# Surrogate-model predictions

We ran ML-DFT-r2SCAN on Zn₂K₂CsF₇ (I4/mmm) and found that its hole mass is 2.35 m_0.
We ran ML-r2SCAN+rVV10 on As2Y2US6 (C2/m) and found that its hole mass is 4.8 m_0.
We ran ML-DFT-r2SCAN on Nb₂KScO₇ (I4̄m2) and found that its hole mass is 3.08 m_0.
We ran ML-r2SCAN+rVV10 on AgZnPuLi₃Cl₁₁ (C2/c) and found that its hole mass is 4.4 m_0.